# Neural-network predictions (not simulated directly)

CdGaInO4 (Cmcm) | ML-r²SCAN | electron effective mass: 0.214 m₀
Cu2F8Zr (P2_1/c) | ML-r²SCAN | electron effective mass: 17.0 m₀
CuO4PtZn (Imma) | ML-r²SCAN, without spin-orbit coupling, over all directions | electron effective mass: 1.81 m₀
As2Bi3Mg2O22Ta5 (P-1) | ML-r²SCAN | electron effective mass: 1.30 m₀
B2S9Sr2W2 (Pmmn) | ML-r²SCAN+rVV10 | electron effective mass: 1.56 m₀
Ba2InO6Pa (I4/m) | ML-r²SCAN | electron effective mass: 20.5 m₀
F13Ni3Rb4V (R-3) | ML-r²SCAN+U | electron effective mass: 37 m₀
BaKO18Si6Ta2 (Cm) | ML-r²SCAN | electron effective mass: 4.3 m₀